Surrogate-model predictions

ML-predicted r²SCAN predicts that the O–vacancy pair moving on the Cu sublattice in Cu (copper) has a migration barrier of 0.66 eV. ML-estimated r²SCAN gives Sr migration by the vacancy mechanism in MgO in Fm-3m (rock-salt, on Mg's site, paired with a vacancy of Mg, charge -2) a migration barrier of 2.58 eV. ML-predicted r²SCAN gives Cr_i migration in rhombohedral lanthanum aluminate (q = +4) a migration barrier of 2.35 eV. ML-r²SCAN predicts that Ti_i migration in 3C-silicon carbide (q = +2) has a migration barrier of 2.43 eV. ML-estimated r²SCAN gives Ge_i migration in bixbyite indium oxide (q = 0) a migration barrier of 1.09 eV. ML-estimated HSE predicts that O migration by the interstitial mechanism in C in Fd-3m (diamond-cubic, charge -2) has a migration barrier of 2.57 eV. surrogate HSE gives Zr_i migration in cuprite cuprous oxide (q = 0) a migration barrier of 0.99 eV. surrogate r²SCAN gives Ag_i migration in corundum alumina (q = 0) a migration barrier of 1.25 eV.